Properties predicted by machine learning for materials that may not exist (not first-principles results)

We ran ML-r²SCAN+rVV10 on the (0001) surface of Nd2In2Sn3Te5 (space group P63/mmc) and found that its surface energy σ is 0.25 J/m^2. We ran ML-r²SCAN+rVV10 on MgCd7Te16 (space group P-4) and found that its modulus of rigidity (G) is 12.1 GPa. When amorphous silicon-carbon (69 at.% Si and 31 at.% C, 2.130 g/cm3) is calculated with ML-r²SCAN+rVV10 (remark: a learned potential made the glass), the E is 113 GPa. When Ta3MoFe2 (space group P4/mmm) is calculated with ML-DFT (r2SCAN), the plasma energy is 4.22 eV. When CrSi$_3$GeMo$_3$O$_{20}$ (space group P$\bar{1}$, No. 2) is calculated with ML-DFT (r2SCAN), the electron band mass is 13.8 m₀. When a (3 3 2)-oriented surface of KCeCu$_2$F$_8$ (space group I422, No. 97) (from the bulk band edges) is calculated with ML-hybrid DFT (HSE06), the ionization potential (IP) is 6.67 eV. We ran ML-r²SCAN+rVV10 on RbIn$_{14}$Cu$_7$Sn$_{28}$Au$_8$ (space group P1, No. 1) and found that its B$_0$ is 62 GPa. When the PbSnO$_3$–KTa$_x$Nb$_{1-x}$O$_3$ (x = 0.75) heterointerface grown on SrSnO$_3$(001) is calculated with an ML model of a dielectric-dependent hybrid with spin–orbit coupling (remark: this method failed a lab check), the conduction band discontinuity ΔE$_c$ (positive if higher in KTa$_{0.75}$Nb$_{0.25}$O$_3$) is -0.18 eV. We ran ML-PBEsol with spin–orbit coupling on Y$_5$Zn$_3$Sn$_5$Ru$_2$ (space group P321, No. 150) and found that its room-temperature resistivity is 92 μΩ-cm. We ran ML-r²SCAN+rVV10 on amorphous Si51Al49 oxynitride with 35% N (remark: a learned potential made the glass) and found that its volumetric mass density is 2.91 g/cm³. We ran ML-DFT (r2SCAN) on a (1 0 0)-oriented surface of PbMg$_7$Ni$_4$Be$_4$S$_{16}$ (space group I$\bar{4}$, No. 82) and found that its surface energy σ is 0.64 J/m^2. We ran ML-r²SCAN+rVV10 on Cmce CoGe2(201) on Fm-3m Cu(110), fit 2 (remark: this method failed a lab check) and found that its work per unit area to separate the interface into two free surfaces is 2.87 J/m^2. When Ca5Al3Zn3AsPd (space group P1) is calculated with ML-DFT (r2SCAN), the plasma energy is 2.79 eV. We ran ML-DFT (r2SCAN) on La3Pt4Sn4 (space group Immm) and found that its B$_0$ is 102 GPa. We ran ML-DFT (r2SCAN) on FeSc$_4$AlNb$_6$O$_{24}$ (space group P$\bar{1}$, No. 2) and found that its predicted band gap E$_g$ is 2.12 eV. We ran ML-r²SCAN+rVV10 on a (1 1 2)-oriented surface of Gd$_2$Hg (space group Pnma, No. 62) and found that its surface energy σ is 1.19 J/m^2. We ran ML-DFT (r2SCAN) on La$_2$Ni$_3$InSb$_4$ (space group P$\bar{4}$m2, No. 115) and found that its predicted band gap E$_g$ is 0.00 eV. We ran ML-DFT (r2SCAN) on amorphous Ge65Fe19Nb16 oxide (remark: a learned potential made the glass) and found that its static dielectric constant ε$_0$ is 8.3. When amorphous Ag24S49Ga27 is calculated with ML-r²SCAN+rVV10 (remark: a learned potential made the glass), the ΔE$_f$ is -0.49 eV atom⁻¹. When the BaTe(100)/La$_3$TaO$_7$(001) heterojunction, lattice match 2 is calculated with ML-r²SCAN+rVV10 with HSE06 band edges, the valence band discontinuity ΔE$_v$ (positive if higher in BaTe) is 2.08 eV. When ZrPdGe (space group F-43m) is calculated with ML-DFT (r2SCAN), the E$_{form}$ is -0.88 eV atom⁻¹. We ran ML-r²SCAN+rVV10 with HSE06 band edges on Re(0001) on LiF(110) (rock salt structure) and found that its barrier height Φ$_{Bn}$ is 6.04 eV. We ran ML-hybrid DFT (HSE06) on CsLiO (space group Pnma) and found that its predicted band gap E$_g$ is 3.75 eV. When the GaAs$_{1-x}$P$_x$ (x = 0.125)–GaAs heterointerface grown on Ge(110) is calculated with ML-HSE06 with spin–orbit coupling (remark: this method failed a lab check), the valence band discontinuity ΔE$_v$ (positive if higher in GaAs$_{0.875}$P$_{0.125}$) is -0.05 eV. We ran ML-DFT (r2SCAN) on a (0 0 1)-oriented surface of ScHfAu (space group P4mm, No. 99) and found that its workfunction is 4.25 eV. When Ga$_6$Bi$_2$Sb$_4$Se$_3$S$_9$ (space group Immm, No. 71) is calculated with ML-r²SCAN+rVV10, the modulus of rigidity (G) is 21.4 GPa. When AgGaAl4S8 (space group F-43m) is calculated with ML-r²SCAN+rVV10 (remark: without LO-TO splitting), the ω$_{max}$(Γ) is 452 cm^-1. When Ba$_2$MnTaO$_6$ (space group P$\bar{3}$m1, No. 164) is calculated with ML-hybrid DFT (HSE06), the high-frequency dielectric constant is 4.71. When amorphous In46Sn11Si10Te33 is calculated with ML-DFT (r2SCAN) (remark: a learned potential made the glass), the static dielectric constant ε$_0$ is 30.1. We ran ML-r²SCAN+rVV10 on the (011) surface of SrGa2CoTe6Pt6 (space group Cccm) and found that its surface energy σ is 0.77 J/m^2. We ran ML-r²SCAN+rVV10 on Sr(111) on Li2O(110) (antifluorite structure) (remark: this method failed a lab check) and found that its reversible work per unit area to separate the interface into two free surfaces is 0.70 J/m^2. We ran ML-DFT (r2SCAN) on the (112) surface of NaBiF4 (space group I41/amd) and found that its ionization potential (IP) is 7.73 eV.